Estimates for ideal, clean interfaces

compound	method	separation work [J m-2]
Pnma IrSi(011) on P21212 Pd7Se4(010)	estimated r2SCAN+rVV10	2.64